# Properties predicted by machine learning for known or invented materials (not calculations)

| formula | symmetry | system | functional | remark | result |
|---|---|---|---|---|---|
| NaMg₂Ge₁₄P₅ | I4̄m2 | - | ML-r2SCAN meta-GGA | - | energy of formation -0.12 eV/atom |
| NdY2PO7 | P2/c | - | ML-r2SCAN, quasi-harmonic to first order | - | mean linear thermal expansion at 300 K by r2SCAN 7.6 10⁻⁶/K |
| Ba₂IrCu | Amm2 | - | ML-r2SCAN meta-GGA | - | energy of formation -0.11 eV/atom |
| amorphous SiO2/HfO2 with an oxide layer of 75% Ba and 25% Sr | - | - | ML-r2SCAN meta-GGA | a learned potential made the glass; this method failed a lab check; the HfO2 is largely crystalline | threshold shift -1.325 V |
| AgCrZrS₄ | P2 | vacancy on the Ag sublattice, growth conditions most conducive to defect formation | ML-r2SCAN with HSE06 band edges | further charges may be stable | formation energy with Fermi level in mid gap 0.05 eV |
| GaCu₅BMo₃ | P4/mmm | - | ML-DFT (PBEsol) | - | bulk modulus 200 GPa |
| Sr7PtSn8O24 | P1 | (011) surface | ML-r2SCAN meta-GGA | - | surface energy 1.28 J/m2 |
| CsRbHf₄Y₄N₁₀ | Pmc2₁ | - | ML-r2SCAN+rVV10 | - | bulk modulus 139 GPa |